Values estimated by a neural network:

crystal	symmetry	method	states at the Fermi level [per eV per atom]
Tb5Ga2Bi	I4/mcm, #140	ML-r2SCAN	0.695